Ba2Au7In2 in C2/m, No. 12 was studied in ML-r2SCAN, where its reflectance (550 nm) equals 60 %.